Wherever a method is named below, the value is a machine-learned estimate of what it would give, not a calculation or measurement. Some random noise has been added.

Q: What is the ML-estimated r2SCAN+rVV10 relaxed work of separation (impurity left on the energetically preferred surface) for Rh(001) on O-ended delafossite-type PdCoO2(0001) with 6.1e14 B atoms per square centimetre trapped beneath the film (remark: this method has passed no lab check, and failed one on pairs that react)? A: 3.1 J/m2.
Our ML-estimated HSE06 estimate of the interstitial detachment energy (cost of moving the added interstitial far from the cluster, all species neutral) for the Ti interstitial held at a dopant-vacancy complex of composition As2V in Si is 2.45 eV.
Using ML-estimated HSE06, we find that the pair stabilization energy (energy saved by combining two neutral defects into a neutral complex) for the Cl_i defect adjacent to N at a site normally held by O in LaAlO3 (R-3c) is about 1.30 eV.
The short answer is that the ML-estimated r2SCAN work of separation (relaxed, with the impurity staying on whichever surface gives the lower energy) for a layer of Na(110) on a substrate of rhombohedral perovskite-type LaAlO3(10-10) with 11.4 atoms/nm² of Zr sandwiched between them (remark: not checked against measurements) is 1.20 J/m2.
Our ML-estimated HSE06 estimate of the binding energy (separated minus paired, all defects neutral) for an interstitial Pd atom next to one Sr atom in place of a host Ge atom in Ge (Fd-3m) is about 2.0 eV.
For one Ag atom in an interstitial position and one N atom in place of a host Ge atom side by side in SiGe (F-43m), we find the ML-estimated HSE06 defect binding energy (pair and separate parts all uncharged, positive means bound) to be 1.42 eV.
What does ML-estimated HSE06 give for the trapping energy (energy released when the neutral cluster binds one more neutral interstitial) of the dopant-decorated vacancy Zn3V in Ge (Fd-3m) with Hf at an interstitial site attached? about 2.1 eV.
